Machine-learning estimates, not calculations

* NbPd<sub>3</sub>(112) [I4/mmm] deposited on MgB<sub>9</sub>N(0001) [R-3m]: ML-predicted r2SCAN+rVV10 (remark: this method failed a lab check: work of separation) work per unit area to separate the interface into two free surfaces 3.9 J m⁻²
* chrome carbide (001) [Pnma] deposited on hafnium dihydride (101) [I4/mmm]: ML-predicted r2SCAN+rVV10 work per unit area to separate the interface into two free surfaces 3.4 J m⁻²
* Nb<sub>4</sub>N<sub>5</sub>(001) [I4/m] deposited on Co<sub>2</sub>MnSn(100) [Fm-3m]: ML-predicted r2SCAN+rVV10 work per unit area to separate the interface into two free surfaces 3.6 J m⁻²
* molybdenum diphosphide (010) [Cmc2<sub>1</sub>] deposited on lithium oxide (111) [Fm-3m]: ML-predicted r2SCAN+rVV10 (remark: this method failed a lab check: work of separation) work per unit area to separate the interface into two free surfaces 0.4 J m⁻²
* C2/m Ga4GeO8(20-1) on R-3 CaPtF6(11-20): ML-predicted r2SCAN+rVV10 work per unit area to separate the interface into two free surfaces 1.1 J m⁻²
* vanadium aluminum carbide (0001) [P6<sub>3</sub>/mmc] deposited on potassium(110) [Im-3m]: ML-predicted r2SCAN+rVV10 work per unit area to separate the interface into two free surfaces 1.1 J m⁻²
* ZrW<sub>2</sub>(100) [Fd-3m] deposited on niobium-tin(110) [Pm-3n]: ML-predicted r2SCAN+rVV10 work per unit area to separate the interface into two free surfaces 5.8 J m⁻²
* film of ruthenium(0001) on alumina(0001) (corundum structure): ML-predicted r2SCAN+rVV10 (remark: this method failed a lab check: a work of adhesion's change between two substrates) reversible work per unit area to separate the interface into two free surfaces 1.2 J m⁻²
* R-3m BaGeF6(11-20) on I4/mmm Ca4Bi2O(001): ML-predicted r2SCAN+rVV10 work per unit area to separate the interface into two free surfaces 0.5 J m⁻²
* film of nickel(111) on B-terminated zirconium diboride (0001) (aluminium diboride structure): ML-predicted r2SCAN+rVV10 (remark: this method has passed no lab check, and failed one on pairs that react) reversible work per unit area to separate the interface into two free surfaces 5.4 J m⁻²
* P42/ncm AuBr(001) on R-3c AlF3(10-11): ML-predicted r2SCAN+rVV10 work per unit area to separate the interface into two free surfaces 0.2 J m⁻²
* Cu3Au(111) on HfO2(001) (baddeleyite structure): ML-predicted r2SCAN+rVV10 (remark: this method failed a lab check: a work of adhesion's change between two substrates) reversible work per unit area to separate the interface into two free surfaces 0.9 J m⁻²
* film of palladium(111) on B-terminated molybdenum diboride (0001) (rhombohedral molybdenum diboride structure): ML-predicted r2SCAN+rVV10 (remark: this method has passed no lab check, and failed one on pairs that react) reversible work per unit area to separate the interface into two free surfaces 3.9 J m⁻²
* Pm-3m FeCo(110) on P63/mcm Hf5Si3(10-11): ML-predicted r2SCAN+rVV10 work per unit area to separate the interface into two free surfaces 3.8 J m⁻²
* aluminum(111) [Fm-3m] deposited on ruthenium aluminide (110) [Pm-3m]: ML-predicted r2SCAN+rVV10 work per unit area to separate the interface into two free surfaces 4.3 J m⁻²
* film of lanthanum(001) on calcium tungstate (112) (scheelite structure): ML-predicted r2SCAN+rVV10 (remark: this method failed a lab check: a work of adhesion's change between two substrates) reversible work per unit area to separate the interface into two free surfaces 1.2 J m⁻²
* R-3c Al6Ge5(11-20) on C2221 Y3TaO7(110): ML-predicted r2SCAN+rVV10 work per unit area to separate the interface into two free surfaces 1.6 J m⁻²
* VIr<sub>3</sub>(100) [Pm-3m] deposited on VNi<sub>3</sub>(112) [I4/mmm]: ML-predicted r2SCAN+rVV10 work per unit area to separate the interface into two free surfaces 5.7 J m⁻²
* P4/nmm TaMoN(001) on Fm-3m Co2MnGa(100): ML-predicted r2SCAN+rVV10 work per unit area to separate the interface into two free surfaces 2.9 J m⁻²
* Ag<sub>2</sub>BaSnS<sub>4</sub>(001) [I222] deposited on Ba<sub>2</sub>OTe(001) [P4/nmm]: ML-predicted r2SCAN+rVV10 work per unit area to separate the interface into two free surfaces 0.4 J m⁻²
* Ti<sub>6</sub>Ge<sub>5</sub>(110) [Ibam] deposited on cadmium sulfide (11-20) [P6<sub>3</sub>mc]: ML-predicted r2SCAN+rVV10 (remark: this method failed a lab check: work of separation) work per unit area to separate the interface into two free surfaces 1.8 J m⁻²
* scandium digermanide (010) [Cmcm] deposited on lead metaantimonate (11-20) [P-31m]: ML-predicted r2SCAN+rVV10 (remark: this method failed a lab check: work of separation) work per unit area to separate the interface into two free surfaces 3.1 J m⁻²
* Gd<sub>2</sub>BiO<sub>2</sub>(001) [I4/mmm] deposited on tetraindium triselenide (010) [Pnnm]: ML-predicted r2SCAN+rVV10 (remark: this method failed a lab check: work of separation) work per unit area to separate the interface into two free surfaces 1.3 J m⁻²
* PaIr<sub>3</sub>(100) [Pm-3m] deposited on thorium monotelluride (110) [Pm-3m]: ML-predicted r2SCAN+rVV10 work per unit area to separate the interface into two free surfaces 3.8 J m⁻²